Approximate values: calculated results with some random noise added.

In approximate r2SCAN, the GB segregation free energy associated with In in an hcp Co matrix (T = 600 K) is about -0.73 eV.
Turning to the Ga0.875Al0.125Sb/indium arsenide heterojunction, (110) orientation, at the in-plane lattice constant of InAs, the approximate HSE06 with spin–orbit coupling conduction band offset Ec(second layer) − Ec(first layer) amounts to -1.09 eV.
Checked the approximate r2SCAN+rVV10 with HSE06 band edges conduction band offset Ec(film) − Ec(substrate) for the praseodymium oxytelluride (103) [I4/mmm]/BaMg2As2(0001) [P-3m1] heterojunction (remark: 4f levels left out) and got 0.64 eV.
Here the E(+/0) - E_VBM for Ti replacing Hf (TiHf) in hafnium(IV) oxide (Pca21, #29) is given by approximate HSE06 as 0.58 eV.
Property: conduction band offset Ec(film) − Ec(substrate); system: the KErTe2(0001) [R-3m]/osmium diphosphide (010) [Pnnm] heterojunction (remark: 4f levels left out); approximate r2SCAN+rVV10 with HSE06 band edges value: about 2.09 eV.
Property: upper bound on the 3D migration barrier; system: B_i migration in wurtzite aluminium nitride (1- charge state, unpaired electrons: 2) (remark: If the spin changes on the way, to 0 unpaired electrons, the barrier in r2SCAN could be as low as 0.70 eV; In HSE06 the form with 0 unpaired electrons is 0.08 eV lower, and its own barrier is 0.64 eV); approximate r2SCAN value: about 2.7 eV.
The metastable E(0/-) - E_VBM for La replacing Hf adjacent to Sc replacing Hf (LaHf–ScHf) in monoclinic hafnium(IV) oxide (P21/c, #14) (remark: the host may rearrange around La_Hf–Sc_Hf(0)), according to approximate HSE06, is about 1.2 eV.
Density functional theory with approximate HSE06 puts the conduction band offset Ec(AlN) − Ec(GaN) for the interface of AlN on GaN(0001) at about 1.32 eV.
With approximate r2SCAN (VASP, unrelaxed), the change in n-type Schottky barrier height for S for Si in plane 1 (site 7, with 4 Ti and 3 Si as neighbours) at a contact of amorphous Ti0.50Si0.50 on Si, wide sample 4 is about -0.08 eV.
The approximate HSE06 with spin–orbit coupling functional places the conduction band offset Ec(second layer) − Ec(first layer) for the Zn0.25Cd0.75S0.3125Te0.6875/Zn0.4375Hg0.5625Te heterojunction, (001) orientation, at the in-plane lattice constant of CdSe0.6875Te0.3125 at about -0.16 eV.
Note that the approximate r2SCAN lowest energy found at a separation of 4.52 Å relative to the nearest-neighbor pair (charge state 0) for Cd replacing Ga adjacent to Te replacing P (CdGa–TeP) in zinc-blende gallium monophosphide is about 0.16 eV.
Method: approximate r2SCAN; property: lowest energy found at a separation of 5.67 Å relative to the nearest-neighbor pair (charge state +2); structure: As on the Ga site adjacent to B replacing Ga (AsGa–BGa) in zinc-blende gallium monoarsenide (F-43m, #216); value: -0.1 eV.
Applied to P replacing Si adjacent to H in an interstitial position (P_Si–H_i) in 3C-carborundum (F-43m, #216), approximate HSE06 gives the metastable E(+/0) - E_VBM as about 0.98 eV.
This section concerns Be-vacancy-assisted migration of Be-site Ti in wurtzite beryllium monoxide (neutral charge state), whose barrier to migration along the (0 0 1) plane in approximate r2SCAN is about 2.17 eV.
The n-type SBH for P41212 Ti5Si4(001) on P41212 TeO2(101) (remark: this method failed a lab check: a barrier's change between two metals on one substrate), according to approximate r2SCAN+rVV10 with HSE06 band edges, is about 1.65 eV.
Going by approximate r2SCAN, the Ea for diffusion for Ni-vacancy-assisted migration of Ni-site Pd in fcc nickel should be 2.4 eV.
